Compound	Space group	Theory	Remark	Result
Ba2Ta5Bi5O16	P4/m	ML-r2SCAN	-	shear modulus of elasticity 57 GPa
TlSc(CO3)2	C2/c	ML-r2SCAN	-	hole mass 3.9 m₀
amorphous Ge32Se58Si10	-	ML-r2SCAN with HSE06's shift	a learned potential made the glass; this method failed a lab check	predicted Tauc optical gap 1.39 eV
GaN(000-1) with a GdB6 overlayer	-	ML-r2SCAN	-	areal energy density of the interface 1.38 J/m²
amorphous Si94Ti6 oxynitride with 23% N	-	ML-HSE06	a learned potential made the glass	predicted band gap including tail states 3.46 eV
RbTaB2O6	Pmn21	ML-r2SCAN	-	static dielectric constant κ 12.7
cubic ZrNiPdAu	F-43m	ML-r2SCAN	-	Drude plasma frequency 4.86 eV
I41/amd Sn(110) on Fm-3m GeTe(100)	-	ML-r2SCAN+rVV10	this method failed a lab check	interfacial work of separation 0.70 J/m²